Estimates, from a fitted model

# ML-estimated highest zone-centre phonon frequency [cm⁻¹]; ML-estimated bulk modulus [GPa]; ML-estimated coefficient of thermal conductivity [W/(m K)]
GeHNO = 2223, 51, 10.8
strontium europium indium oxide Sr$_4$EuIn$_3$O$_{10}$ = 661, 114, 2.36
Y-Zn compound Y$_2$Zn$_5$ = 206, 75, 18.8
holmium gold carbide HoAuC$_2$ = 1432, 126, 14.4
HfSF = 404, 102, 7.9
Nd$_2$Te$_2$S$_2$O$_5$ = 762, 59, 1.75
Sr$_2$Fe$_{0.74}$Ni$_{0.25}$Te$_{0.891}$Mo$_{0.009}$O$_6$ = 761, 151, 3.11
NiSiSe3 (R-3) = 518, 39.0, 4.22